Predictions of a model fitted to DFT (not calculations)

crystal	space group	system	method	remark	result
NbTiCrO6	P-1	at 300 K	ML-r²SCAN+U	-	isotope-pure lattice thermal conductivity (LTC) 9 W/(m·K)
Pt3Y/a-SiO2	-	-	ML-r2SCAN	a learned potential made the glass; this method failed a lab check	effective work function 4.2 eV
Ir host with Al solute at T = 750 K	-	-	ML-r2SCAN	-	grain boundary segregation free energy -0.2 eV
Cs2Y(HPO3)2Cl	P-3m1	-	ML-r2SCAN	-	optical permittivity ε_opt 2.6
SrTi0.75Hf0.25O3–CaGe0.5Sn0.5O3 heterointerface grown on PrScO3(001)	-	-	an ML model of a dielectric-dependent hybrid + spin-orbit coupling	this method failed a lab check	conduction band lineup (second layer measured from the first layer) -0.1 eV
amorphous S97Ge3 oxide	-	-	ML-r²SCAN+rVV10	a learned potential made the glass	Young's modulus E 40 GPa
Al	P63/mmc	dilute Cr solute	ML-r2SCAN	-	solution energy E_sol (elemental solute reference) -0.2 eV
CsPd2Sn	Pmmn	-	ML-r2SCAN	-	B0 28 GPa
In2Cu2GeSe6	Cc	-	ML-HSE06	-	predicted energy gap 1.0 eV
CdTe0.75S0.25–Mg0.875Cd0.125Te heterointerface grown on CdTe(110)	-	-	ML-HSE06 + spin-orbit coupling	this method failed a lab check	valence band lineup (first layer measured from the second layer) 0.5 eV
NbS/SiGe (001)	-	-	ML-r²SCAN with HSE06 band edges	this method failed a lab check	n-type Schottky barrier 0.6 eV
BaSbF5	Pbcm	(001) slab, from the bulk band edges	ML-r2SCAN	-	IP 6.9 eV
Ga0.125In0.875As–Ga0.875Al0.125P heterointerface grown on GaAs(001)	-	-	ML-HSE06 + spin-orbit coupling	this method failed a lab check	valence band lineup (first layer measured from the second layer) 0.7 eV
amorphous B14Ti54H21Ag11 at 2.801 g/cm³	-	-	ML-r2SCAN	a learned potential made the glass	static dielectric constant ε0 17
Rh9NiV2	P4/mmm	-	ML-r2SCAN	-	B0 269 GPa
PbMo3N	P-4m2	neutral molybdenum-site vacancy, Mo-rich	ML-r2SCAN	-	defect formation enthalpy ΔHf 0.2 eV
Al0.125In0.875P–In0.625Al0.0625Ga0.3125As0.625P0.375 heterointerface grown on AlP(001)	-	-	ML-HSE06 + spin-orbit coupling	this method failed a lab check	conduction band lineup (second layer measured from the first layer) -0.1 eV
PdNb2Hf2	C2/m	-	ML-r2SCAN	-	ωp 4.0 eV
V3Cu2O5	P41	-	ML-r²SCAN+U	-	rigidity modulus 64 GPa
PdGa5/Ga2AsSb (001)	-	-	ML-r²SCAN with HSE06 band edges	this method failed a lab check	n-type Schottky barrier 0.2 eV
NbGa3/Si (001), with interfacial Ga	-	-	ML-r²SCAN with HSE06 band edges	this method failed a lab check	n-type Schottky barrier 0.5 eV
Ag2CuSc	Imm2	-	ML-r2SCAN	without LO-TO splitting	highest phonon wavenumber at q = 0 (without LO–TO splitting) 227 cm⁻¹
I4/mmm In(101) on P4/nmm BaZrN2(001)	-	-	ML-r²SCAN+rVV10	this method failed a lab check	work of separation 0.9 J m-2
Cs3Zr2Ge3Sb3Br22	P312	-	ML-r²SCAN+rVV10	-	rigidity modulus 6 GPa